Estimates, from a fitted model

Each compound, then its ML-estimated Debye temperature [K]
N1 Ni6 V6 (Fd-3m), 470
Ga2 Sb10 Y1, 210
Sc2AuCu (P63/mmc), 290
Nd26Co8In9, 180
Zr4Ru7Ge6 (Im-3m), 370
Ba2 Cu2 Fe1 O2 S2, 270
CuAgP, 260
Bi2 Ga3 Pd18 Yb3, 230
Au1 Fe1 Ho1 Zn1, 230
Co3 Ge1 N1 (Pm-3m), 370
Cd0.5Ca2.5Cr2Si3O12, 670
In2 Pd3, 240
Ga8 Nb4 Sc1, 400
C0.97Nb0.03, 1100
Ta0.92Hf0.08, 250
YB2Rh3, 520